Estimated by a model fitted to DFT

{"compound": "monoclinic hafnium dioxide", "system": "complex of interstitial Cu and Hf-site Ag", "method": "ML-estimated HSE06", "remark": "shallow levels aren't counted", "transition level above valence band (-1/-2) [eV]": 3.34}